{"formula": "Ca2Ni12Ti7", "sg": "P-6", "case": "(12-31) surface", "xc": "ML-r2SCAN", "F adsorption energy (r2SCAN) [eV]": -2.56}
{"formula": "MgMn2FeC", "sg": "P4/mmm", "case": "(212) surface", "xc": "ML-RPBE", "H adsorption energy (RPBE) [eV]": -0.48}
{"formula": "monoclinic Zn4RhNi(101) surface", "sg": "C2/m, No. 12", "xc": "ML-RPBE", "N adsorption energy (RPBE) [eV]": 0.90}
{"formula": "hexagonal Hf3GeN2(10-10) surface", "sg": "P63/mmc, No. 194", "xc": "ML-RPBE", "N adsorption energy (RPBE) [eV]": -0.84}
{"formula": "monoclinic TiZn2Te6RuRh5(20-1) surface", "sg": "P21/m, No. 11", "xc": "an ML model of the study of adsorption in HSE06 (starting from r2SCAN's structures)", "adsorption energy E_ads of CO calculated with the HSE06 hybrid functional [eV]": -1.78}
{"formula": "tetragonal Cs2TeF4Cl2(101) surface", "sg": "I4/mmm, No. 139", "xc": "an ML model of the study of adsorption in HSE06 (starting from r2SCAN's structures)", "DFT-HSE06 adsorption energy of atomic nitrogen [eV]": 2.94}
{"formula": "triclinic Ir4Na5O12(101) surface", "sg": "P-1, No. 2", "xc": "ML-RPBE", "O adsorption energy (RPBE) [eV]": 1.79}
{"formula": "tetragonal Ni2TbGe2(103) surface", "sg": "I4/mmm, No. 139", "xc": "ML-RPBE", "RPBE-calculated adsorption energy E_ads for NH2 [eV]": -0.26}
{"formula": "Li2ZnSiSe4", "sg": "I-42m", "case": "(101) surface", "xc": "an ML model of the study of adsorption in HSE06 (starting from r2SCAN+rVV10's structures)", "DFT-HSE06 adsorption energy of atomic oxygen [eV]": 1.31}
{"formula": "rhombohedral CuRhBa2(0001) surface", "sg": "R3m, No. 160", "xc": "ML-r2SCAN", "O adsorption energy (r2SCAN) [eV]": -1.61}
{"formula": "Ho5Hf5Ir8Si20", "sg": "Amm2", "case": "(010) surface", "xc": "ML-r2SCAN", "H adsorption energy (r2SCAN) [eV]": -0.72}
{"formula": "tetragonal Ga4V2Zr(112) surface", "sg": "I4/mmm, No. 139", "xc": "ML-r2SCAN", "H adsorption energy (r2SCAN) [eV]": -0.75}